A fitted model's guesses for known or invented materials (not calculations):

Ca2SnO4 [Pbam, No. 55], Sb replacing Sn, at the chemical potential limit most favorable to the defect
functional: ML-r2SCAN with HSE06 band edges
remark: further charges may be stable
formation energy (EF = Eg/2): -0.77 eV

AlN [Fm-3m], O on N's site
functional: an ML model of the study of a defect (r2SCAN, against HSE06's band edges, with one trapped carrier's self-interaction removed)
remark: further charges may be stable
mid-gap defect formation energy in the most favourable chemical-potential limit: 0.66 eV

LaMg3As3 [Pnma, No. 62], As-site vacancy, at the chemical potential limit most favorable to the defect
functional: ML-r2SCAN+rVV10 with HSE06 band edges
remark: further charges may be stable
formation energy (EF = Eg/2): 0.95 eV

CaHfF6 [Cmme], F vacancy, in the growth that favours it most
functional: ML-r2SCAN with HSE06 band edges
remark: further charges may be stable
formation energy (EF = Eg/2): -1.63 eV

Ag2MgSiSe3S [Cm, No. 8], N replacing Se, at the chemical potential limit most favorable to the defect
functional: ML-r2SCAN with HSE06 band edges
remark: further charges may be stable
formation energy (EF = Eg/2): 2.34 eV

LiGeSe2 [P-1, No. 2], Br replacing Se, at the chemical potential limit most favorable to the defect
functional: ML-r2SCAN with HSE06 band edges
remark: further charges may be stable
formation energy (EF = Eg/2): 0.72 eV

antifluorite Mg2C, Li interstitial, at the chemical potential limit most favorable to the defect
functional: ML-r2SCAN with HSE06 band edges
remark: further charges may be stable
formation energy (EF = Eg/2): 0.93 eV

InAlSb2 [P-4m2], Cu on Al's site, in the growth that favours it most
functional: ML-r2SCAN with HSE06 band edges
remark: further charges may be stable
formation energy (EF = Eg/2): 0.81 eV